Surrogate-model predictions

- Pmmn CuTe(001) on P-3m1 SnSe2(0001): ML-predicted r2SCAN+rVV10 (remark: this method failed a lab check: work of separation) interfacial work of separation 0.28 J m-2
- orthorhombic Ti3B4 (001) with a W (100) (Pm-3n) overlayer: ML-predicted r2SCAN+rVV10 interfacial work of separation 4.6 J m-2
- rhombohedral Zr3O (0001) with an orthorhombic CrB (010) overlayer: ML-predicted r2SCAN+rVV10 interfacial work of separation 5.31 J m-2
- P4/mbm V3B2(100) on I41/amd CaCrO4(101): ML-predicted r2SCAN+rVV10 (remark: this method failed a lab check: work of separation) interfacial work of separation 3.16 J m-2
- hexagonal Ta2AlC (0001) with a hexagonal Ti2GaC (0001) overlayer: ML-predicted r2SCAN+rVV10 interfacial work of separation 5.7 J m-2
- Bi(0001) on GaPO4(01−12) (berlinite structure): ML-predicted r2SCAN+rVV10 (remark: this method failed a lab check: a work of adhesion's change between two substrates) interfacial work of separation 0.27 J m-2
- P4/mmm PdHg(101) on I4/mmm TiGa3(112): ML-predicted r2SCAN+rVV10 interfacial work of separation 2.14 J m-2
- tetragonal In (001) with a hexagonal La (0001) overlayer: ML-predicted r2SCAN+rVV10 interfacial work of separation 2.04 J m-2
- tetragonal Pt2Si (100) with an orthorhombic Pd3Te2 (010) overlayer: ML-predicted r2SCAN+rVV10 interfacial work of separation 2.35 J m-2
- P4/mmm MnPt(001) on R-3m MgCN2(01-12): ML-predicted r2SCAN+rVV10 (remark: this method failed a lab check: work of separation) interfacial work of separation 0.77 J m-2
- monoclinic HfSe3 (001) with an orthorhombic Nb3B4 (001) overlayer: ML-predicted r2SCAN+rVV10 (remark: this method failed a lab check: work of separation) interfacial work of separation 2.73 J m-2
- cubic GeTe (111) with an orthorhombic AgCu2PS4 (010) overlayer: ML-predicted r2SCAN+rVV10 interfacial work of separation 0.43 J m-2
- tetragonal Hf3Ge2 (110) with a cubic NbRh3 (100) overlayer: ML-predicted r2SCAN+rVV10 interfacial work of separation 4.97 J m-2
- orthorhombic MgSiN2 (010) with an orthorhombic GeS (001) overlayer: ML-predicted r2SCAN+rVV10 interfacial work of separation 0.74 J m-2
- rhombohedral Ni3Se2 (11-20) with a hexagonal Nb3S4 (10-10) overlayer: ML-predicted r2SCAN+rVV10 interfacial work of separation 2.1 J m-2
- cubic Ge (110) with a tetragonal NbIr (110) overlayer: ML-predicted r2SCAN+rVV10 (remark: this method failed a lab check: work of separation) interfacial work of separation 3.29 J m-2
- cubic LuS (100) with a tetragonal NbIr (100) overlayer: ML-predicted r2SCAN+rVV10 interfacial work of separation 3.14 J m-2
- cubic Yb (111) with a cubic HoTl (100) overlayer: ML-predicted r2SCAN+rVV10 interfacial work of separation 2 J m-2
- Cmcm CaAg(001) on Pmn21 Cu2ZnSiS4(010): ML-predicted r2SCAN+rVV10 (remark: this method failed a lab check: work of separation) interfacial work of separation 1.09 J m-2
- orthorhombic CsO (010) with a tetragonal Zr5Te4 (100) overlayer: ML-predicted r2SCAN+rVV10 (remark: this method failed a lab check: work of separation) interfacial work of separation 0.29 J m-2
- R-3m CuRhO2(10-14) on Ibam Ba2ZnBi2(011): ML-predicted r2SCAN+rVV10 interfacial work of separation 2.31 J m-2
- cubic TaC (100) with a cubic SrHg (110) overlayer: ML-predicted r2SCAN+rVV10 interfacial work of separation 1.39 J m-2
- monoclinic SrBi2O4 (100) with a cubic YAg (110) overlayer: ML-predicted r2SCAN+rVV10 (remark: this method failed a lab check: work of separation) interfacial work of separation 1.15 J m-2
- P42/mnm IrO2(100) on R-3m Bi(01-15): ML-predicted r2SCAN+rVV10 interfacial work of separation 1.48 J m-2
- trigonal TiSe2 (0001) with a cubic V (100) overlayer: ML-predicted r2SCAN+rVV10 interfacial work of separation 2.46 J m-2
- rhombohedral NaYS2 (10-14) with a cubic MgAu (111) overlayer: ML-predicted r2SCAN+rVV10 (remark: this method failed a lab check: work of separation) interfacial work of separation 0.9 J m-2
- film of CuPd (110) on TaN (001) (rock salt structure): ML-predicted r2SCAN+rVV10 (remark: this method has passed no lab check, and failed one on pairs that react) interfacial work of separation 3.03 J m-2
- SiO2 (110) (I-42d) with a hexagonal CdSe (11-20) overlayer: ML-predicted r2SCAN+rVV10 interfacial work of separation 0.58 J m-2
- orthorhombic ScGe2 (021) with a hexagonal Nb3S4 (10-10) overlayer: ML-predicted r2SCAN+rVV10 interfacial work of separation 1.73 J m-2
- hexagonal LaCu2 (10-10) with a cubic PaIr3 (100) overlayer: ML-predicted r2SCAN+rVV10 interfacial work of separation 4.26 J m-2
- Pm-3m LuMg(100) on R-3 BaSnF6(01-12): ML-predicted r2SCAN+rVV10 (remark: this method failed a lab check: work of separation) interfacial work of separation 3.94 J m-2
- P42/mnm IrO2(110) on P21/m NbSe3(001): ML-predicted r2SCAN+rVV10 interfacial work of separation 1.11 J m-2